Estimates for ideal, clean interfaces

Q: What does ML-estimated r²SCAN+rVV10 give for Pm-3m Ni3Ge(100) on I4/mcm Mo5Si3(100)?
A: The work of separation is 5.35 J/m².

Task: estimate the ML-estimated r²SCAN+rVV10 result for monoclinic NbSe3 (001)/orthorhombic NaAlF4 (010) (remark: this method failed a lab check: work of separation).
Answer: work of separation 0.25 J/m²

Q: What does ML-estimated r²SCAN+rVV10 give for trigonal BaMg2P2 (0001)/rhombohedral Sb2Te3 (0001)?
A: The work of separation is 0.55 J/m².

Q: What does ML-estimated r²SCAN+rVV10 give for Ga(010) on V2O5(001) (shcherbinaite structure) (remark: this method failed a lab check: a work of adhesion's change between two substrates)?
A: The work of separation is 0.99 J/m².

Q: What does ML-estimated r²SCAN+rVV10 give for β-Mn-type Mo3Al2C (110)/tetragonal TaTe4 (100)?
A: The work of separation is 1.56 J/m².

Task: estimate the ML-estimated r²SCAN+rVV10 result for P-6m2 WC(10-10) on F-43m BAs(110) (remark: this method failed a lab check: work of separation).
Answer: work of separation 2.51 J/m²

Q: What does ML-estimated r²SCAN+rVV10 give for cubic Sc3InN (100)/cubic BaF2 (111) (remark: this method failed a lab check: work of separation)?
A: The work of separation is 0.91 J/m².

Task: estimate the ML-estimated r²SCAN+rVV10 result for α-Ta (110)/antifluorite Ir2P (111).
Answer: work of separation 4.89 J/m²

Q: What does ML-estimated r²SCAN+rVV10 give for pyrite-type PdSb2 (110)/cubic KCl (100) (remark: this method failed a lab check: work of separation)?
A: The work of separation is 0.31 J/m².

Q: What does ML-estimated r²SCAN+rVV10 give for Pnma Ir2Si(010) on Pm-3m Sr3BiN(110) (remark: this method failed a lab check: work of separation)?
A: The work of separation is 1.46 J/m².

Task: estimate the ML-estimated r²SCAN+rVV10 result for hexagonal Hf (10-10)/α-V3S (101).
Answer: work of separation 3.91 J/m²

Task: estimate the ML-estimated r²SCAN+rVV10 result for hexagonal La (0001)/trigonal CaZn2As2 (0001) (remark: this method failed a lab check: work of separation).
Answer: work of separation 2.04 J/m²